Estimates, from a fitted model

# ML-estimated bulk modulus [gigapascals]; ML-estimated thermal conductivity [W/(m K)]
Cr6SnSe8 | 62 1.3
Ti0.75Nb0.25C0.98 | 260 39
HfCuZnCl2O3 (No. 56) | 60 2.5
GdFe2O4 | 130 3.7
Ta7V4 | 190 17
Ba1.0094Sr0.0206Te | 33 3.6
CrGeRh2 | 200 11
Hf2Er2O7 | 180 1.8